Approximate values from a learned model for possibly hypothetical materials (not first-principles results).

BeFe$_4$I$_5$MgNTe$_2$ (space group P$\bar{1}$, no. 2) by ML-HSE06 => predicted band gap 2.0 eV
AgHg2InSe4 (space group Pmn21) by ML-DD-r²SCANH with spin-orbit coupling => predicted band gap 0.5 eV
P14H12N4BiS2 (space group Pc) by ML-HSE06 => predicted band gap 1.5 eV
Cr$_2$H$_{14}$N$_{10}$O$_{19}$Zr$_9$ (space group P1, no. 1) by ML-HSE06 => predicted band gap 2.6 eV